Estimates, from a fitted model

Ba₀.₈₉Co₀.₂Ir₃.₈P₁₂ features an ML-estimated Debye temperature of 420 K. The standard ML-estimated Debye temperature of YZnRh is 282 kelvin.